BaB4S7 (Pnma) / ML-r2SCAN / m_dh*: 2.59 m0
Ba5Ga14Fe3Ge4 (P3m1) / ML-r2SCAN / lowest energy among non-FM spin configurations, referenced to FM: -57 meV per magnetic atom
Ti3AlSe4 (Cmmm) / ML-r2SCAN / imaginary part of the interband dielectric function at 3 eV: 6.09
La8MgSn2 (C2/m) / ML-r2SCAN / atomic volume: 33.7 Å³/atom
Cs2OsO3 (P63/mmc) / ML-r2SCAN / highest spin moment in any atom-centred sphere: 0.65 μB
Zr2AlGe2 (C2/c) / ML-r2SCAN / ħω_p (intraband, unscreened): 3.48 eV
NaBa3Ta4O12 (P-1) / ML-r2SCAN / Q_LSP (−ε′/ε″) at 633 nm: 1.93
MnTi2AlC (P4/mmm) / ML-r2SCAN / modulus of hydrostatic compression: 141 GPa